Cr1 O6 Sb1 Y1 [P-31c, #163]; ML-r2SCAN+U shifted to the HSE06 gap; birefringence at long wavelengths: 0.13